Machine-learning estimates, not calculations

cubic HfW2(100)/trigonal SrMg2As2(0001)
functional: ML-predicted r2SCAN+rVV10
remark: this method failed a lab check: work of separation
interface separation energy: 2.65 J m⁻²

Fm-3m Co2MnGa(110) on P-421c Pd4S(100)
functional: ML-predicted r2SCAN+rVV10
interface separation energy: 3.84 J m⁻²

cubic MgAl2O4(111)/cubic ZnAl2O4(111)
functional: ML-predicted r2SCAN+rVV10
interface separation energy: 6.03 J m⁻²

Cmmm Ta5B6(010) on P42/mnm MgF2(100)
functional: ML-predicted r2SCAN+rVV10
remark: this method failed a lab check: work of separation
interface separation energy: 0.53 J m⁻²

I4/mcm Hf2Si(001) on Cmce P(010)
functional: ML-predicted r2SCAN+rVV10
remark: this method failed a lab check: work of separation
interface separation energy: 3.17 J m⁻²

cubic LuPd(111)/hexagonal Sm(0001)
functional: ML-predicted r2SCAN+rVV10
interface separation energy: 2.31 J m⁻²

NaTl-type LiGa(110)/orthorhombic Rh2O3(010)
functional: ML-predicted r2SCAN+rVV10
remark: this method failed a lab check: work of separation
interface separation energy: 2.72 J m⁻²

fcc Pb(100)/tetragonal Sr2ZnN2(001)
functional: ML-predicted r2SCAN+rVV10
remark: this method failed a lab check: work of separation
interface separation energy: 0.68 J m⁻²